Estimates, from a fitted model

Columns: ML-estimated fundamental band gap [eV]; ML-estimated thermal conductivity k [W/(cm K)]; ML-estimated relative permittivity
GaAs0.9703P0.0297: 1.44, 0.20, 13.0
Y1.85Tm0.15O3 (I213): 5.74, 0.073, 12.3
Bi3Cl2LiS4: 1.42, 0.0073, 57
AlH6Si2SeCl3: 4.48, 0.015, 5.0
GdSI: 3.56, 0.013, 10.4
SnGa6Te10 (P3221): 1.13, 0.011, 14.3
Pr2Al2S5: 2.48, 0.012, 19.0
BiSbScO4Br0.75Cl0.25: 2.27, 0.014, 26.8
NaBeN: 2.34, 0.11, 9.5
SrTmLiSe3: 3.01, 0.018, 13.1
Bi1.7Sb0.3Te2S (R-3m): 0.26, 0.0078, 98
KBiSe0.06S1.94: 1.26, 0.008, 43.2
Na2Cd0.3Zn0.7PdS4: 1.65, 0.014, 10.7
CsSc(TeO3)2: 3.95, 0.012, 11.6
BaSiHgSe4: 2.71, 0.0053, 12.3
Ca7H12I2: 3.77, 0.026, 10.5
HgAl0.95Ga0.05CrS4: 1.80, 0.010, 13.9
Sr0.03Pb2.97O4: 2.16, 0.014, 19.8
Sc0.8Ga1.2O3: 5.10, 0.077, 14.0
In0.8Ga0.2CuTe2: 1.05, 0.031, 12.3
Pr2V2I0.75O9Br0.25: 3.05, 0.019, 13.9
CsPrBeS3: 3.36, 0.010, 11.2
RbYGeS4 (P21): 3.20, 0.013, 10.2
Ag3As0.7Sb0.3S3: 1.98, 0.0027, 21.8